{"formula": "Ni3Ga", "sg": "P6_3/mmc", "xc": "ML-r2SCAN, quasi-harmonic to first order", "average linear CTE at room temperature (r2SCAN) [ppm/K]": 12.1}
{"formula": "GdAlO3(100) covered by W2B(101)", "xc": "ML-r2SCAN+rVV10 with HSE06 band edges", "remark": "this method failed a lab check; 4f levels left out", "φ_Bn [eV]": 2.64}
{"formula": "monolayer PtS2 on Pd(100)", "xc": "ML-r2SCAN+rVV10", "unrelaxed separation energy per unit area [J m⁻²]": 1.88}
{"formula": "Bi3Mo4As3Te8", "sg": "P3", "case": "Mo-on-Bi antisite defect (Mo_Bi), under the most favorable growth conditions for the defect", "xc": "ML-r2SCAN with HSE06 band edges", "remark": "further charges may be stable", "formation energy for E_F in the middle of the band gap [eV]": 2.27}
{"formula": "LiLu2CH3", "sg": "P63/mmc", "xc": "ML-r²SCAN", "plasma frequency ω_p [eV]": 1.15}
{"formula": "YNi2(110) on top of Cu2ZnSnS4(100), lattice match 2", "xc": "ML-r2SCAN+rVV10", "remark": "this method failed a lab check", "interfacial work of separation [J m⁻²]": 3.04}
{"formula": "NiSb2(110) on top of MgAl2C2(10-11)", "xc": "ML-r2SCAN+rVV10", "remark": "this method failed a lab check", "interfacial work of separation [J m⁻²]": 0.92}
{"formula": "Ca6SnO8", "sg": "C2/c", "xc": "ML-r²SCAN", "total (electronic + ionic) dielectric constant": 11.7}
{"formula": "Tb2ZnO4", "sg": "C2/m", "xc": "ML-r2SCAN and HSE06", "total (electronic + ionic) dielectric constant": 15.7}
{"formula": "Ta2Te2Se", "sg": "I-42d", "xc": "ML-r2SCAN+rVV10", "enthalpy of formation [eV/atom]": -0.45}
{"formula": "Nd2LuOs2", "sg": "Immm", "xc": "ML-r²SCAN", "enthalpy of formation [eV/atom]": -0.16}
{"formula": "β-In0.5Ga1.5O3/β-Ga2O3 on β-AlGaO3(010)", "xc": "an ML model of a dielectric-dependent hybrid+SOC", "remark": "this method failed a lab check", "conduction band offset E_c(β-Ga2O3) − E_c(β-In0.5Ga1.5O3) [eV]": 0.59}
{"formula": "YTi3Cd3MoN9", "sg": "P-1", "xc": "ML-r2SCAN and HSE06", "clamped-ion dielectric permittivity ε(∞)": 7.50}
{"formula": "xenotime ytterbium(III) phosphate", "case": "calculated at 300 K", "xc": "ML-r²SCAN", "phonon thermal conductivity of the isotopically pure crystal [W/mK]": 11.8}
{"formula": "Y14Zn2In5S21", "sg": "C2/m", "xc": "ML-r²SCAN", "plasma frequency ω_p [eV]": 1.67}
{"formula": "InxGa1−xAs (x = 0.3125)/Ge1−xSnx (x = 0.03125) heterostructure grown on AlP0.625Sb0.375(001)", "xc": "ML-HSE06+SOC", "remark": "this method failed a lab check", "conduction band offset E_c(Ge0.96875Sn0.03125) − E_c(In0.3125Ga0.6875As) [eV]": 0.16}
{"formula": "Cd5Se4S", "sg": "R3m", "case": "Se on Cd's site", "xc": "ML-r2SCAN with HSE06 band edges", "remark": "further charges may be stable", "(+/0) donor level above the valence band [eV]": 0.42}
{"formula": "MnPt5", "sg": "Cmmm", "xc": "ML-r²SCAN", "remark": "without LO-TO splitting", "top zone-centre optical mode [cm⁻¹]": 207}
{"formula": "Ni contact to SiGe(110)", "xc": "ML-r2SCAN with HSE06 band edges", "remark": "this method failed a lab check", "φ_Bn [eV]": 0.71}
{"formula": "TaAl3Ag2Se6S2", "sg": "P-1", "xc": "ML-HSE", "predicted band-gap energy [eV]": 1.83}
{"formula": "crystalline V3TiN4/Al2O3 gate stack", "xc": "ML-r²SCAN", "remark": "a learned potential made the glass; this method failed a lab check", "EWF [eV]": 3.77}
{"formula": "Na2Eu2HfGaSi4O14", "sg": "P-42m", "xc": "ML-r²SCAN", "predicted band-gap energy [eV]": 0.04}
{"formula": "SbSi3/ZrO2 gate stack, interfacial oxygen 4.5 nm⁻²", "xc": "ML-r²SCAN", "remark": "a learned potential made the glass", "unrelaxed interfacial separation energy per unit area [J m⁻²]": 2.85}
{"formula": "Tl solute in Pt at 700 K", "xc": "ML-r²SCAN", "grain-boundary segregation free energy ΔG_seg [eV]": -0.43}